Learned estimates of DFT results for known or invented materials (not calculations):

Calculations on Hf3Zr3Zn16Ni3Mo2 in P4/mmm with ML-DFT-r2SCAN yield an interband ε_2 averaged over 800–2500 nm of 39.3. With ML-DFT-r2SCAN, we obtain for InIr2RhB in P4/mmm an interband ε_2 averaged over 800–2500 nm of 18.0. With ML-DFT-r2SCAN, we obtain for Zn2Au3Sr2 in Cmcm an interband ε_2 averaged over 800–2500 nm of 41.2. With ML-DFT-r2SCAN, we obtain for Al4Sc3Ge2 in P-62m an interband ε_2 averaged over 800–2500 nm of 35.7.